A fitted model's guesses for materials that may not exist:

[ML-HSE06 with spin–orbit coupling] In0.375Ga0.625N/In0.0625Al0.9375N on GaN(0001) (remark: this method failed a lab check): conduction band step from In0.375Ga0.625N to In0.0625Al0.9375N = 1.72 eV
[ML-r2SCAN+rVV10] Pnma La2TiO5(001) on P41212 TeO2(101) (remark: this method failed a lab check): interfacial work of separation = 1.21 J/m^2